Rough figures, taken from calculations and perturbed at random

[approximate HSE06] ferroelectric orthorhombic HfO2, carbon-fluorine pair (C_O–F_O) (remark: the host may rearrange around C_O–F_O(+7); C_O–F_O(+7) may not be converged; the host may rearrange around C_O–F_O(+5); C_O–F_O(+5) may not be converged): transition level above valence band (+7/+5) = 1.77 eV